Within ML-hybrid DFT (HSE06), the (001) surface plane of Na3 O4 Ta1 (#15) (from the bulk band edges) is found to have an IP of 6.4 eV.

Within ML-DFT (r2SCAN), the (321) surface of Lu2Ru (I4/mcm) is found to have a surface energy of 1.3 J m⁻².

Within ML-r2SCAN+rVV10, C$_8$H$_{16}$CuIN$_4$S$_2$ (#15) is found to have a conduction-band effective mass of 4 mₑ.

Within ML-r2SCAN+rVV10, amorphous Al$_{0.65}$Ge$_{0.19}$Ga$_{0.16}$O$_x$ (remark: a learned potential made the glass) is found to have a mass density ρ$_m$ of 3.9 g/cm3.

Sc(0001) on YF3(001) (β-YF3 structure) was studied in ML-r2SCAN+rVV10 with HSE06 band edges, where its n-type Schottky barrier equals 2.7 eV.

amorphous Ti0.9Gd0.1O1.95 on 4H-SiC was studied in ML-r2SCAN with hybrid band edges (remark: a learned potential made the glass; this method failed a lab check), where its conduction band offset (insulator relative to the semiconductor) equals -0.4 eV.

Hf7 O18 Zn2 (#122) was studied in ML-PBEsol+U, where its high-frequency relative permittivity equals 5.7.

Within ML-DFT-PBEsol, Y3Ni8P2 (Pm) is found to have a bulk elastic modulus of 149 GPa.